Machine-learning estimates, not calculations

Formula, Symmetry, System, Method, Remark, Result
α-Al2O3, #167, Be atom occupying an Al lattice site complexed with an interstitial Be atom, estimated DFT-HSE06, shallow levels aren't counted, E_CBM - E(-1/+1) 1.55 eV
monoclinic HfO2, P21/c, Be on Hf's site next to interstitial O, estimated DFT-HSE06, shallow levels aren't counted, E_CBM - E(-2/-1) 3.72 eV